Output of a DFT surrogate for possibly hypothetical materials (not first-principles results)

| Formula | Method | Remark | Result |
|---|---|---|---|
| K0.5Ag0.5SbO3/Sr0.5Ca0.5TiO3 on LaGaO3(001) | an ML model of a dielectric-dependent hybrid + spin-orbit coupling | this method failed a lab check | conduction-band edge of Sr₀.₅Ca₀.₅TiO₃ above that of K₀.₅Ag₀.₅SbO₃ 2.25 eV |
| PbZrO3/LaAl0.75Lu0.25O3 on LaInO3(001) | an ML model of a dielectric-dependent hybrid + spin-orbit coupling | this method failed a lab check | conduction-band edge of LaAl₀.₇₅Lu₀.₂₅O₃ above that of PbZrO₃ 1.83 eV |
| K0.5Ag0.5TaO3/La0.5Bi0.5Al0.25Lu0.75O3 on KTa0.25Sb0.75O3(001) | an ML model of a dielectric-dependent hybrid + spin-orbit coupling | this method failed a lab check | conduction-band edge of La₀.₅Bi₀.₅Al₀.₂₅Lu₀.₇₅O₃ above that of K₀.₅Ag₀.₅TaO₃ 1.19 eV |
| KTa₀.₂₅Sb₀.₇₅O₃/Sr₀.₅Ca₀.₅ZrO₃ interface, pseudomorphic on LaScO₃(001) | an ML model of a dielectric-dependent hybrid + spin-orbit coupling | this method failed a lab check | conduction-band edge of Sr₀.₅Ca₀.₅ZrO₃ above that of KTa₀.₂₅Sb₀.₇₅O₃ 3.36 eV |
| La₀.₅Y₀.₅ScO₃/PbHf₀.₅Ti₀.₅O₃ interface, pseudomorphic on PbHf₀.₅Ti₀.₅O₃(001) | an ML model of a dielectric-dependent hybrid + spin-orbit coupling | this method failed a lab check | conduction-band edge of PbHf₀.₅Ti₀.₅O₃ above that of La₀.₅Y₀.₅ScO₃ -2.10 eV |
| LaAlO3/KTaO3 on LaAlO3(001) | an ML model of a dielectric-dependent hybrid + spin-orbit coupling | this method failed a lab check | conduction-band edge of KTaO₃ above that of LaAlO₃ -1.95 eV |
| PbHfO₃/BiScO₃ interface, pseudomorphic on KTaO₃(001) | an ML model of a dielectric-dependent hybrid + spin-orbit coupling | this method failed a lab check | conduction-band edge of BiScO₃ above that of PbHfO₃ 0.60 eV |
| KNbO₃/K₀.₅Na₀.₅Ta₀.₇₅Nb₀.₂₅O₃ interface, pseudomorphic on Ba₀.₅Pb₀.₅TiO₃(001) | an ML model of a dielectric-dependent hybrid + spin-orbit coupling | this method failed a lab check | conduction-band edge of K₀.₅Na₀.₅Ta₀.₇₅Nb₀.₂₅O₃ above that of KNbO₃ 0.56 eV |
| Sr₀.₅Ca₀.₅SnO₃/LaYO₃ interface, pseudomorphic on Ba₀.₅Pb₀.₅ZrO₃(001) | an ML model of a dielectric-dependent hybrid + spin-orbit coupling | this method failed a lab check | conduction-band edge of LaYO₃ above that of Sr₀.₅Ca₀.₅SnO₃ 3.34 eV |
| KNbO₃/BaZrO₃ interface, pseudomorphic on BiAl₀.₂₅Sc₀.₇₅O₃(001) | an ML model of a dielectric-dependent hybrid + spin-orbit coupling | this method failed a lab check | conduction-band edge of BaZrO₃ above that of KNbO₃ 2.01 eV |
| LaScO₃/CaTiO₃ interface, pseudomorphic on Sr₀.₅Ca₀.₅GeO₃(001) | an ML model of a dielectric-dependent hybrid + spin-orbit coupling | this method failed a lab check | conduction-band edge of CaTiO₃ above that of LaScO₃ -2.37 eV |
| Ba₀.₅Sr₀.₅HfO₃/SrZrO₃ interface, pseudomorphic on SrHf₀.₂₅Ti₀.₇₅O₃(001) | an ML model of a dielectric-dependent hybrid + spin-orbit coupling | this method failed a lab check | conduction-band edge of SrZrO₃ above that of Ba₀.₅Sr₀.₅HfO₃ -0.10 eV |
| β-Al₀.₇₅Ga₁.₂₅O₃/β-Al₀.₂₅In₀.₂₅Ga₁.₅O₃ interface, pseudomorphic on β-Ga₂O₃(−201) | an ML model of a dielectric-dependent hybrid + spin-orbit coupling | this method failed a lab check | conduction-band edge of β-Al₀.₂₅In₀.₂₅Ga₁.₅O₃ above that of β-Al₀.₇₅Ga₁.₂₅O₃ -0.47 eV |
| Y₀.₅Bi₀.₅ScO₃/Ba₀.₅Sr₀.₅Hf₀.₂₅Sn₀.₇₅O₃ interface, pseudomorphic on SrTiO₃(001) | an ML model of a dielectric-dependent hybrid + spin-orbit coupling | this method failed a lab check | conduction-band edge of Ba₀.₅Sr₀.₅Hf₀.₂₅Sn₀.₇₅O₃ above that of Y₀.₅Bi₀.₅ScO₃ -0.56 eV |
| YInO3/KNbO3 on BaSnO3(001) | an ML model of a dielectric-dependent hybrid + spin-orbit coupling | this method failed a lab check | conduction-band edge of KNbO₃ above that of YInO₃ -1.62 eV |
| PbZrO₃/PbSnO₃ interface, pseudomorphic on BaSn₀.₇₅Ge₀.₂₅O₃(001) | an ML model of a dielectric-dependent hybrid + spin-orbit coupling | this method failed a lab check | conduction-band edge of PbSnO₃ above that of PbZrO₃ -0.63 eV |